Machine-learning estimates, not calculations

| Crystal | Space group | System | Functional | Result |
|---|---|---|---|---|
| wurtzite zinc oxide | - | complex formed by nitrogen at an interstitial site and antisite oxygen on the zinc sublattice | estimated HSE06 | binding energy (positive if they attract) (O_Zn(+1) + N_i(0) → O_Zn–N_i(+1)) 2.89 eV |
| Si2N2O | Cmc21 | Re on Si's site next to interstitial F | estimated HSE06 | binding energy (positive if they attract) (Re_Si(+2) + F_i(0) → Re_Si–F_i(+2)) 1.96 eV |
| monoclinic HfO2 | P21/c | Al on Hf's site next to interstitial Cr | ML-HSE06 | binding energy (positive if they attract) (between neutral defects) 4.05 eV |
| ordered Hf$_{0.5}$Zr$_{0.5}$O$_{2}$ | Pc | complex formed by nitrogen at an interstitial site and yttrium replacing hafnium, an ordered alloy | ML-HSE06 | binding energy (positive if they attract) (Y_Hf(-1) + N_i(+1) → Y_Hf–N_i(0)) 0.39 eV |
| rhombohedral LaAlO3 | R-3c | N on O's site next to interstitial Fe | ML-predicted HSE06 | binding energy (positive if they attract) (N_O(0) + Fe_i(+2) → N_O–Fe_i(+2)) 1.14 eV |
| beta-gallium oxide | C2/m | complex formed by niobium replacing gallium and lanthanum replacing gallium | ML-predicted HSE06 | binding energy (positive if they attract) (between neutral defects) 0.15 eV |
| wurtzite GaN | P63mc | B on Ga's site next to interstitial Fe | ML-HSE06 | binding energy (positive if they attract) (B_Ga(0) + Fe_i(+1) → B_Ga–Fe_i(+1)) 0.83 eV |
| alpha-quartz silica | - | complex formed by sulfur replacing oxygen and fluorine replacing oxygen | ML-estimated HSE06 | binding energy (positive if they attract) (F_O(-1) + S_O(0) → F_O–S_O(-1)) 0.72 eV |